Surrogate-model predictions

rutile TiO2, single Hf atom replacing Ti immediately neighbouring the N_O substitutional defect by ML-predicted HSE06 (remark: shallow levels aren't counted) => thermodynamic +7/+5 level above the valence band 0.68 eV
4H-SiC (P63mc), single Fe interstitial next to S occupying one Si site by surrogate HSE06 (remark: shallow levels aren't counted) => location of ε(+2/+1) above the valence band edge 1.62 eV
diamond, Ga_C-La_C pair by estimated HSE06 (remark: shallow levels aren't counted) => transition level above valence band (+2/+1) 0.33 eV
zinc-blende GaP, nearest-neighbour pair of the N_i defect and a single Cl interstitial by ML-estimated HSE06 (remark: shallow levels aren't counted) => ε(+2/+1) referenced to the valence band edge 0.2 eV
wurtzite GaN, C on N's site next to Ca on Ga's site by ML-predicted HSE06 (remark: shallow levels aren't counted) => -1/-2 level, VBM-referenced 2.37 eV
Hf0.5Zr0.5O2 in hafnia's polar orthorhombic form, with Hf and Zr in alternate (001) planes, substitutional Cu on the Hf site and Al substituting for Hf side by side by estimated HSE06 (remark: shallow levels aren't counted) => -3/-4 thermodynamic level (from VBM) 3.08 eV
α-quartz SiO2, C on Si's site next to Li on Si's site by estimated HSE06 (remark: shallow levels aren't counted) => -2/-3 level relative to the VBM 4.46 eV
α-Al2O3, 1NN complex of a single Sc atom replacing Al with the La_Al substitutional defect by ML-predicted HSE06 (remark: shallow levels aren't counted) => energy of the 0/-2 transition above the valence band top 7.73 eV
BN (F-43m), W substituting for B in the first coordination shell of the Mg-on-B substitution by surrogate HSE06 (remark: shallow levels aren't counted) => location of ε(+1/0) above the valence band edge 3.18 eV
monoclinic ZrO2 (P21/c), Ga on O's site next to interstitial O by estimated HSE06 (remark: shallow levels aren't counted) => transition level for +5/+3 relative to the VBM 1.07 eV
wurtzite ZnO (P63mc), Ti substituting for Zn and Cl substituting for O on neighbouring sites by ML-HSE06 (remark: shallow levels aren't counted) => (+3/+2) level measured from the valence band maximum 1.78 eV
InGaZnO4 (P2/m), complex of Be on the In site and Fe on the In site, an ordered alloy by ML-HSE06 (remark: shallow levels aren't counted) => energy of the -1/-2 transition above the valence band top 2.96 eV
cubic InP (F-43m), nearest-neighbor pair of a vacancy on the In site and substitutional I on the P sublattice by ML-HSE06 (remark: shallow levels aren't counted) => +1/0 charge-state transition energy above the VBM 0.19 eV
monoclinic HfO2, Al substituting for Hf directly beside an interstitial N atom by ML-HSE06 (remark: shallow levels aren't counted) => +1/0 thermodynamic level (from VBM) 2.59 eV
bixbyite Y2O3, vacancy of Y next to interstitial Fe by ML-HSE06 (remark: shallow levels aren't counted) => ε(+1/0) − E_V 1.4 eV
wurtzite AlN, Ga_Al-Sr_Al complex by ML-HSE06 (remark: shallow levels aren't counted) => thermodynamic 0/-1 level above the valence band 1.28 eV
cubic BAs (F-43m), Ti on the B sublattice next to a vacant B site by ML-estimated HSE06 (remark: shallow levels aren't counted) => (-1/-2) level measured from the valence band maximum 1.12 eV
diamond cubic Si (Fd-3m), nearest-neighbor pair of a Cl_i interstitial and silver in place of one silicon atom by ML-predicted HSE06 (remark: shallow levels aren't counted) => location of ε(+1/0) above the valence band edge 0.38 eV
β-Si3N4 (P63/m), nearest-neighbor pair of Ti substituting for Si and Ca at a Si site by surrogate HSE06 (remark: shallow levels aren't counted) => position of the 0/-1 level above the VBM 1.45 eV
zinc-blende SiGe (F-43m), Ni at an interstitial site immediately neighbouring one In atom in place of a host Ge atom, an ordered alloy by estimated HSE06 (remark: shallow levels aren't counted) => position of the 0/-1 level above the VBM 0.48 eV
zinc-blende GaAs, niobium at a gallium site paired with sulfur in place of one arsenic atom by surrogate HSE06 (remark: shallow levels aren't counted) => ε(+2/+1) referenced to the valence band edge 0.14 eV
diamond-cubic Ge, substitutional platinum neighboring vanadium in an interstitial position by ML-HSE06 (remark: shallow levels aren't counted) => trap level Et − Ev (+/0) 0.23 eV
CuAu-I ordered InGaAs2, Ni_In-Fe_i pair, an ordered alloy by surrogate HSE06 (remark: shallow levels aren't counted) => +1/0 ionization level above the VBM 0.07 eV
rutile SnO2 (P42/mnm), magnesium atom occupying a tin site paired with substitutional zinc on the tin sublattice by surrogate HSE06 (remark: shallow levels aren't counted) => transition level above valence band (-2/-3) 2.18 eV